Learned estimates of DFT results for possibly hypothetical materials (not first-principles results)

When Ba5CaGa2Cu2Ge4 [P-3m1] is calculated with ML-r2SCAN meta-GGA, the predicted band gap is 0.00 eV.
We ran ML-r2SCAN meta-GGA on YTi2VSi2Pd13 [Cm] and found that its plasma frequency is 2.28 eV.
We ran ML-r2SCAN meta-GGA on Ca2P3SrTi3 [F-43m, No. 216] and found that its plasma frequency is 1.55 eV.
We ran an ML model of the study of adsorption in HSE06 (starting from r2SCAN's structures) on GeO10Sr4Ti2(001) surface [P21, No. 4] and found that its adsorption energy of OH by HSE06 is 1.54 eV.